Output of a DFT surrogate for possibly hypothetical materials (not first-principles results):

We ran ML-r2SCAN+rVV10 on amorphous In44W24Se21Ti11 oxide (remark: a learned potential made the glass) and found that its modulus of elasticity in tension is 65 GPa.
We ran ML-r2SCAN+rVV10 on C84Bi16 glass (ρ = 2.062 g/cm³) (remark: a learned potential made the glass) and found that its modulus of elasticity in tension is 139 GPa.
When Al0.59Y0.41O1.25N0.17 glass is calculated with ML-r2SCAN+rVV10 (remark: a learned potential made the glass), the modulus of elasticity in tension is 127 GPa.
When amorphous W87H13 at 2.724 g/cm³ is calculated with ML-r2SCAN+rVV10 (remark: a learned potential made the glass), the modulus of elasticity in tension is 331 GPa.
When Sb31Se27Te27Ge15 glass is calculated with ML-r2SCAN+rVV10 (remark: a learned potential made the glass), the modulus of elasticity in tension is 21.9 GPa.
We ran ML-r2SCAN+rVV10 on Al0.58In0.42O1.5 glass (remark: a learned potential made the glass) and found that its modulus of elasticity in tension is 129 GPa.
We ran ML-r2SCAN+rVV10 on Al2O3-HfO2 glass (37.9 mol% Al2O3, balance HfO2) (remark: a learned potential made the glass) and found that its modulus of elasticity in tension is 156 GPa.
When Si0.64Al0.31Ca0.05O0.52N0.85 glass is calculated with ML-r2SCAN+rVV10 (remark: a learned potential made the glass), the modulus of elasticity in tension is 185 GPa.
When amorphous Sb56As8Se36 is calculated with ML-r2SCAN+rVV10 (remark: a learned potential made the glass), the modulus of elasticity in tension is 25.8 GPa.
When Se58Ti36Zn6 glass is calculated with ML-r2SCAN+rVV10 (remark: a learned potential made the glass), the modulus of elasticity in tension is 53 GPa.
When amorphous Hf62Co23Sc10Ca5 oxynitride with 46% N is calculated with ML-r2SCAN+rVV10 (remark: a learned potential made the glass), the modulus of elasticity in tension is 146 GPa.
We ran ML-r2SCAN+rVV10 on amorphous Si53Ni36B11 oxynitride with 64% N (remark: a learned potential made the glass) and found that its modulus of elasticity in tension is 147 GPa.